| compound | symmetry | system | method | remark | result |
|---|---|---|---|---|---|
| hexagonal Nb2GaC(0001)/palmierite-type Sr3V2O8(0001) contact | - | - | ML-r2SCAN+rVV10 with HSE06 band edges | this method failed a lab check | electron barrier 0.42 eV |
| amorphous Si22Te41Ge37 | - | - | ML-r2SCAN+rVV10 | a learned potential made the glass | Young's modulus 34.5 GPa |
| tetragonal KSc3Bi11B9O35 | P-4 | - | ML-r²SCAN | - | bulk modulus 91 GPa |
| orthorhombic KBePO4 | Pna21 | Cl-for-O substitution (Cl_O), under the most favorable growth conditions for the defect | ML-r2SCAN with HSE06 band edges | further charges may be stable | formation energy with Fermi level in mid gap 2.31 eV |
| cubic ordered Ga0.25Al0.75P | P-43m | Co-for-Al substitution (Co_Al) | ML-r2SCAN with HSE06 band edges | further charges may be stable | transition level above valence band (0/-1) 0.75 eV |
| amorphous Si61C15H10N14 at 1.890 g/cm³ | - | - | ML-r2SCAN+rVV10 | a learned potential made the glass | Young's modulus 80 GPa |
| Hg0.625Zn0.375S0.8125Te0.1875/Zn0.0625Cd0.5Mg0.4375S0.625Se0.375 on Zn0.0625Cd0.9375S(110) | - | - | ML-HSE06 + SOC | this method failed a lab check | electron barrier from the first layer into the second 0.95 eV |
| Sc3FeC4/4H-SiC(0001) | - | - | ML-r2SCAN with HSE06 band edges | this method failed a lab check | electron barrier 1.33 eV |
| D88 Ti5Si3(10-10)/monoclinic InNbO4(010) contact | - | - | ML-r2SCAN+rVV10 with HSE06 band edges | this method failed a lab check | electron barrier 0.66 eV |
| cubic ordered Hf0.75Zr0.25Ag | F-43m | - | ML-r²SCAN | - | formation energy 0.06 eV/atom |
| monoclinic AuSbSe | Cm | - | ML-r2SCAN+rVV10 | - | bulk modulus 40.6 GPa |
| a-Si0.51Na0.49O0.458N0.538 | - | - | ML-r²SCAN | a learned potential made the glass | static dielectric constant 7.9 |
| a-Sb11As17Fe4S68 | - | - | ML-r2SCAN+rVV10 | a learned potential made the glass | formation energy -0.10 eV/atom |
| monoclinic ordered Ba0.5Ca0.5Al2O4 | C2/c | - | ML-r²SCAN | - | hole mass 5.5 m_e |
| monoclinic Y3U2TaCu6O18 | Cm | - | ML-HSE06 | - | static dielectric constant 20.9 |
| monoclinic CsSbI4 | C2/c | - | ML-r2SCAN+rVV10 | - | electron effective mass 1.04 m_e |